compound; symmetry; case; method; swap energy ΔE_swap for two nearby atoms [eV]
Si4As3; R-3m, rhombohedral; As and Si on each other's sites, charge: 0; ML-r²SCAN+rVV10; 0.56
HgP2; P2_1/c, monoclinic; Hg and P on each other's sites, charge: 0; ML-r²SCAN; 1.85
Ga3CrO6; P2_1/m, monoclinic; Ga and Cr on each other's sites, charge: 0; ML-r²SCAN; 0.29
Cr3SeS3; I4_132, cubic; S and Se on each other's sites, charge: 0; ML-r²SCAN; 0.14
orthorhombic antiperovskite Ba3SiO; -; Si and Ba on each other's sites, charge: 0; ML-r²SCAN+rVV10; 5.52
Ni2Fe2O5; Pnma, orthorhombic; Ni and Fe on each other's sites, charge: 0; ML-r²SCAN+U; 0.56
BaMgSb2Cl2O4; P2_1/m, monoclinic; Mg and Sb on each other's sites, charge: 0; ML-r²SCAN; 1.91
ScAl7N8; Cm, monoclinic; Al and Sc on each other's sites, charge: 0; ML-r²SCAN; -0.69